Properties predicted by machine learning for real and hypothetical materials:

When the Zr0.7Hf0.3O1.22N0.52/InGaP2 interface is calculated with ML-r2SCAN with hybrid band edges (remark: a learned potential made the glass; this method failed a lab check), the electron barrier is 0.96 eV. When LuSc5In2Pd11 (C2/m) is calculated with ML-r²SCAN, the shear modulus is 34.6 GPa.